Estimates, from a fitted model

For each compound: ML-estimated characteristic Debye temperature [K]; ML-estimated volume per atom [Å³]; ML-estimated total thermal conductivity [W/(m K)]; ML-estimated melting temperature [kelvin]
BaIn₂Pd is 190, 26.2, 18.8, 1200
V₃Bi₂ is 190, 19.77, 3.17, 1300
PrFeSi is 300, 19.43, 5.7, 1600
CrSeO is 350, 14.88, 5.01, 1400
EuSiIr is 220, 20.6, 5.6, 1900
Ta0.81Co0.5Ni0.5Sb is 290, 17.65, 2.85, 1500
ZnZrNi₂Sb₂ is 310, 18.34, 3.04, 1400
TbAu₀.₈Cu₀.₂Si is 300, 19.84, 8.8, 1700
Na2TiGa2Si3 is 350, 19.76, 3.58, 1100
Rb₀.₉Cu₈.₁Al₉S₁₆ is 360, 18.85, 1.94, 1400
Mg₃Co₂O₆ is 620, 9.53, 7.2, 2100
I-42d BeSiSb2 is 330, 23.9, 36.3, 1200
ZrVRuRh is 320, 15.39, 8.4, 1800
Sr2Mo3P2O2 is 350, 16.73, 9.0, 1800
Nb₀.₄Ti₀.₆B₂ is 1000, 8.73, 96, 3300
SrCu₁.₇₅P₁.₉₉Sb₀.₀₁ is 330, 17.44, 18.3, 1400
Na₀.₈₅Rb₀.₁₅Y₃Ru₄O₁₂ is 480, 11.58, 2.76, 1700
EuAg₂GeSe₄ (#40) is 170, 25.2, 0.55, 1100
GdSi₃Co is 430, 15.89, 18.0, 1600
Fe₀.₂₄Ti₂S₃.₉₅O₀.₀₅ is 360, 18.63, 2.17, 1400
Ti3Al0.3Ga0.7C2 is 710, 12.59, 27.3, 2300
SrSbAlSe₄ is 200, 28.1, 0.61, 1100
P6/mmm Fe3B8N7 is 800, 7.96, 22.1, 1500
Al₃HgPt is 280, 17.69, 33.6, 1200
Na4TiS4 is 280, 23.4, 1.67, 1100
LuTe₄Au is 160, 29.5, 1.00, 1200
PtInS is 270, 19.30, 5.00, 1300
Fe₁.₃₃Ni₁.₆₈As₀.₄₉₅P₀.₄₉₅ (#82) is 360, 11.93, 4.50, 1300
Ge5Rh6B2 is 360, 13.63, 16.8, 1500
LuSi₂Ru₃ is 400, 15.09, 14.7, 2200
LaMoAsO is 300, 18.83, 3.54, 1900
LaZrGe₃ is 320, 21.3, 15.0, 1800